Neural-network predictions for known or invented materials

Calculations on PuRu3B2 (I4/m) with ML-r²SCAN yield a SOC-corrected cohesive energy of 6.12 eV per atom.

With ML-r²SCAN, we obtain for Mg2Ag2Pd3Pt2Rh3 (R3) a Fermi velocity v_F (rms) of 2.79 ×10⁵ m/s.

Calculations on CaTa6Sn6 (P6/mmm) with ML-r²SCAN yield a DOS at the Fermi level (SOC included) of 0.332 per eV per atom.

Calculations on manganese palladium silicide (MnPdSi) (P-62m) with ML-r²SCAN yield a lowest free-carrier plasma energy of 3.27 eV.

With ML-r²SCAN with spin–orbit coupling, we obtain for rubidium iridium cadmium hydride (RbIrCdH6) (P312) a valence-band linear Rashba/Dresselhaus spin-splitting coefficient of 0.5429 eV Å.

Calculations on Mn2VNi2Se7 (R3m) with ML-r²SCAN+rVV10 yield a solar energy absorption of an opaque layer of 56.8 %.

Calculations on iridium niobium selenide (IrNbSe4) (P-6m2) with ML-r²SCAN+rVV10 yield an ε_2^inter(1.5 eV) of 5.42.

With ML-r²SCAN with HSE06 band edges, we obtain for S-site F in cadmium manganese sulfide (Cd4MnS5) (R3m) (remark: further charges may be stable) a transition level ε(0/+1) measured down from the CBM of 0.17 eV.

Calculations on Sc3RhO6 (R-3) with ML-r²SCAN yield an estimated rate of change of the minimum vertical gap with the natural logarithm of volume of -2.15 eV.

Calculations on a (10-10)-oriented surface of lithium manganese scandium fluoride (LiMnScF6) (P321) with ML-r²SCAN+U yield an occupied surface-state energy relative to the VBM of 0.241 eV.

With ML-HSE, we obtain for CdCr2OS3 (Imm2) a total magnetic moment per atom of 0.633 μB/atom.

With ML-r²SCAN, we obtain for Pd2Ni5Al intermetallic (P4/nmm) a lowest plasmon excitation energy of 13.4 eV.

Calculations on C10H14CrN2RbO8 (C2/c) with ML-r²SCAN+rVV10 yield a VB1–VB2 splitting in the spin channel of the VBM of 0.004 eV.

Calculations on Ce3H5N3O4 (Cc) with ML-r²SCAN+rVV10 shifted to the HSE06 gap yield an optical birefringence at 589 nm of 0.141.

Calculations on a neutral Co vacancy in Co8Mo2Y (C2/m) (Co-rich) with ML-r²SCAN yield a formation energy without structural relaxation of 1.48 eV.

With ML-r²SCAN+rVV10, we obtain for AlScSe2Te2Zn (P1) (at 300 K) a median group velocity v_g of the heat carriers of 1.82 km/s.

Calculations on sodium barium hafnium sulfide (Na2Ba3HfS6) (C2/m) with ML-r²SCAN shifted to the HSE06 gap with spin–orbit coupling yield an estimated absorption edge offset above E_g of 0.310 eV.

Calculations on CuAg2Zn6 intermetallic (Immm) with ML-r²SCAN yield an electronic density of states at the Fermi level N(E_F) of 0.263 per eV per atom.

Calculations on yttrium manganese nickel telluride (YMnNi5Te5) (P4/nmm) with ML-r²SCAN+rVV10 yield a luminous transmittance of a 10 nm thick film of 36.1 %.

Calculations on Sr3MgZn2 intermetallic (P4/mmm) with ML-r²SCAN yield a bulk modulus −V(∂P/∂V) of 25 GPa.

With ML-r²SCAN, we obtain for Ba3In3Al2 intermetallic (Cmcm) an elastic stiffness constant C11 of 62 GPa.

Calculations on C2GaPd9 (P4/mmm) with ML-r²SCAN yield an absorptive part ε_2 of the interband dielectric function averaged from 800 to 2500 nm of 47.8.

With ML-r²SCAN, we obtain for Nb3OTe3 (P6_3/m) an ε_2^inter(0.75 eV) of 12.1.

With ML-r²SCAN, we obtain for Sr12Zn9Sn7 intermetallic (I4_1/amd) a DFT+SOC formation energy of -0.55 eV per atom.

With ML-r²SCAN, we obtain for yttrium iridium arsenide (YIrAs2) (Cmcm) an average sound velocity of 2.20 km/s.

With ML-r²SCAN+rVV10 and r²SCAN, we obtain for beryllium indium telluride (BeIn2Te4) (I-4) a m* (hole polaron) of 0.42 m₀.

Calculations on calcium bismuth sulfide (Ca8Bi5S) (I-4) with ML-r²SCAN+rVV10 yield a cohesive energy (E_coh) of 3.60 eV per atom.

Calculations on AgGa3 intermetallic (R-3m) with ML-r²SCAN yield a lowest free-carrier plasma energy of 7.36 eV.

With ML-r²SCAN, we obtain for magnesium silicide (MgSi2) (P6_3/mmc) a cohesive energy (E_coh) of 3.57 eV per atom.

Calculations on rubidium rhodium selenide (RbRhSe2) (R-3m) with ML-r²SCAN shifted to the HSE06 gap yield a direct optical absorption onset E_onset at 10 μm⁻¹ of 2.11 eV.

Calculations on AgO8S2Ti (C2/m) (at 300 K) with ML-r²SCAN yield a median group velocity v_g of the heat carriers of 2.00 km/s.

With ML-r²SCAN, we obtain for Ga2O13Si5 (C2/c) a first moment of the normalized phonon density of states of 525 cm-1.